a-P$_{0.58}$Zr$_{0.42}$O$_{2.29}$ by ML-r2SCAN+rVV10 (remark: a learned potential made the glass) -> Young's modulus 69 GPa
a-C$_{77}$N$_{9}$P$_{14}$ (1.739 g/cc) by ML-r2SCAN+rVV10 (remark: a learned potential made the glass) -> ΔE$_{form}$ 0.4 eV atom⁻¹
Pd$_{8}$Zr$_{33}$Se$_{30}$ (No. 2), (001) face by an ML model of the study of adsorption in HSE06 (starting from r2SCAN's structures) -> HSE06 adsorption energy of H -0.3 eV
Sr$_{2}$AlSiP (No. 11) by ML-r2SCAN+rVV10 -> electron effective mass m* 0.4 m_e